Machine-learning estimates, not calculations

LaAlO$_{3}$ (No. 167), $\mathrm{W_{i}}$ diffusion, rhombohedral, +6 charge state by ML-estimated r2SCAN meta-GGA -> migration barrier 3.69 eV
InGaZnO$_{4}$ (No. 10), Mg-Li pair ($\mathrm{Mg_{Zn}}$–$\mathrm{Li_{Ga}}$), ordered alloy structure by ML-HSE06 hybrid DFT -> pairing energy (energy released on pairing) for $\mathrm{Li_{Ga}}^{0}$ + $\mathrm{Mg_{Zn}}^{0}$ → ($\mathrm{Li_{Ga}}$–$\mathrm{Mg_{Zn}}$)$^{0}$ 0.06 eV
A-La$_{2}$O$_{3}$, Sr-Se pair ($\mathrm{Sr_{La}}$–$\mathrm{Se_{O}}$) by ML-predicted HSE06 hybrid DFT -> pairing energy (energy released on pairing) for $\mathrm{Se_{O}}^{+4}$ + $\mathrm{Sr_{La}}^{-1}$ → ($\mathrm{Se_{O}}$–$\mathrm{Sr_{La}}$)$^{+3}$ 1.04 eV
diamond cubic Si (Fd-3m), Au on Si's site next to Pd on Si's site by ML-estimated HSE06 hybrid DFT -> pairing energy (energy released on pairing) for $\mathrm{Au_{Si}}^{-1}$ + $\mathrm{Pd_{Si}}^{-1}$ → ($\mathrm{Au_{Si}}$–$\mathrm{Pd_{Si}}$)$^{-2}$ 1.37 eV